Surrogate-model predictions for known or invented materials (not simulated directly)

1. Ir2BiFe3Eu6O21 (P1), (001)-oriented surface: ML-DFT-r2SCAN work function φ 5.3 eV